{"compound": "NaScSe2", "space_group": "P-421m", "method": "ML-r2SCAN+rVV10", "electron DOS effective mass [mₑ]": 1.5}
{"compound": "RbLaO2 (10-14)/Te (10-10) heterojunction", "method": "ML-r2SCAN+rVV10 with HSE06 band edges", "conduction band lineup (RbLaO2 measured from Te) [eV]": 3.0}
{"compound": "Sr5HfMg14AlZn3", "space_group": "I4/mcm", "method": "ML-r²SCAN", "elastic modulus c66 [GPa]": 25}
{"compound": "orthorhombic Cs2PdI2F2", "space_group": "Pmm2", "method": "ML-r²SCAN", "r2SCAN gap without SOC [eV]": 1.2}